Values estimated by a neural network.

compound; space group; functional; spin polarization at the Fermi level [%]
WIn6Np4Gd16O4; P4/nmm; ML-r2SCAN; 16